Surrogate-model predictions

- monoclinic hafnium(IV) oxide, (Br_O–P_O) defect complex: ML-estimated HSE06 (remark: shallow levels aren't counted) ε(+6/+4) − E_v 1.68 eV